Estimates, from a fitted model

# ML-estimated lattice constant c [Å]; ML-estimated melting temperature [kelvins]; ML-estimated Debye temperature Θ_D [K]; ML-estimated thermal conductivity κ [W/(cm K)]
SrTm2FeS5 (I4/mcm) | 11.14 1696 280 0.0109
SrTeGa (I4/mmm) | 11.66 1383 220 0.0178
Si2InHo2 (P4/mbm) | 4.246 1659 290 0.157
Li0.57Ag0.43InSe2 (I-42d) | 12.10 1122 200 0.0121
NaAuO3 (I4/mmm) | 11.02 779 260 0.0311
BaNd2ZnSe5 (I4/mcm) | 13.27 1584 230 0.0080
CsAg5S3 (P-62c) | 5.46 1030 160 0.00229
Se12Mn (I4/mmm) | 7.77 529 160 0.0124
Gd1.11Ce0.89Si3N4O3 (P-42_1m) | 6.01 1994 530 0.0495
YH1.41Al0.59 (P6/mmm) | 5.36 1454 500 0.225
EuGeAs (P4/nmm) | 8.31 1359 240 0.0460
GdRuB (P-62m) | 5.03 1686 310 0.129
AlNd4Si4 (P4_12_12) | 7.47 1722 340 0.057
PrMgAu (P-62m) | 3.749 1279 190 0.108
Na3Hf7GaCl20 (R-3c) | 21.79 939 190 0.0103
CeSi0.3B0.7Pt3 (P4mm) | 6.50 1734 230 0.134